Estimated by a model fitted to DFT

- Bi₂Ru₂O₇(111) [Fd-3m]/FeAl₆(001) [Cmcm]: ML-predicted r2SCAN+rVV10 work of separation 3.7 J/m²
- LaSe(100) [Fm-3m]/WB(112) [I4₁/amd]: ML-predicted r2SCAN+rVV10 work of separation 2.17 J/m²
- P42/mnm MgF2(100) on R-3m RbLaSe2(10-14): ML-predicted r2SCAN+rVV10 work of separation 0.6 J/m²
- Fm-3m Ca(100) on P4/nmm BaHfN2(001): ML-predicted r2SCAN+rVV10 (remark: this method failed a lab check: work of separation) work of separation 1.17 J/m²
- TiGa₃(101) [I4/mmm]/Rh(110) [Fm-3m]: ML-predicted r2SCAN+rVV10 work of separation 4.96 J/m²
- KNbO₃(010) [Amm2]/SrTa₂O₆(100) [Pnma]: ML-predicted r2SCAN+rVV10 work of separation 2.26 J/m²
- Im-3m Na(110) on Cmcm Pd3S(001): ML-predicted r2SCAN+rVV10 work of separation 1.71 J/m²
- La₃TaO₇(100) [Cmcm]/Sr₂ZnN₂(001) [I4/mmm]: ML-predicted r2SCAN+rVV10 work of separation 1.06 J/m²
- interface between Cd(0001) and B-terminated MoB₂(0001): ML-predicted r2SCAN+rVV10 (remark: this method has passed no lab check, and failed one on pairs that react) work of separation 1.44 J/m²
- Cs(111) [Im-3m]/Nb₄AlC₃(0001) [P6₃/mmc]: ML-predicted r2SCAN+rVV10 work of separation 0.67 J/m²
- P6/mmm MgB2(10-10) on Cmcm YGe(010): ML-predicted r2SCAN+rVV10 work of separation 2.7 J/m²
- Fm-3m NdSe(100) on Pbcn Rh2S3(010): ML-predicted r2SCAN+rVV10 (remark: this method failed a lab check: work of separation) work of separation 1.9 J/m²